Estimates, from a fitted model

# ML-estimated ΔH_f [eV/atom]
La2O7Pd2 -2.11
NaNbSe3 -0.96
CeC6 -0.13
Cl6K2LiNd -2.42
In2Yb -0.50
O8Re2SrTl2 -1.84
Cs2SnI5.04Cl0.96 -1.17
VS0.7822Se0.2607 -1.09